Surrogate-model predictions

{"formula": "HfO2", "sg": "Pca21", "case": "Zr on Hf's site next to interstitial Cr", "xc": "ML-predicted HSE06", "remark": "shallow levels aren't counted", "triple donor level (3+/2+) above E_v [eV]": 2.13}